Predictions of a model fitted to DFT for possibly hypothetical materials (not first-principles results)

Q: What does ML-DFT (r2SCAN) give for the (100) surface of Li4Lu2O5 [Cmmm, No. 65]?
A: The VBM depth below vacuum is 4.52 eV.